Calculated results with some random noise added

At the approximate HSE06 level, the first-neighbour pair formed by the In vacancy and Mg on the In sublattice in bixbyite In2O3 (remark: Mg_In–v_In(+2) can rearrange into a lower defect; the host may rearrange around Mg_In–v_In(+2); the host may rearrange around Mg_In–v_In(+1)) shows a transition level below conduction band (+2/+1) of 2.08 eV.
At the approximate HSE06 level, F substituting for O immediately neighbouring an empty Ti lattice site in rutile TiO2 (remark: sensitive to the host's soft mode; F_O–v_Ti(+2) can rearrange into a lower defect; the host may rearrange around F_O–v_Ti(+2); a lower state of F_O–v_Ti(+2) may be missing; the host may rearrange around F_O–v_Ti(+1); F_O–v_Ti can rearrange into a lower defect) shows a +2/+1 thermodynamic level below the CBM of 3.33 eV.
At the approximate HSE06 level, a vanadium atom occupying a silicon lattice site paired with a gallium atom occupying a silicon lattice site in 4H-carborundum shows an E_CBM - E(−1/−2) of 0.67 eV.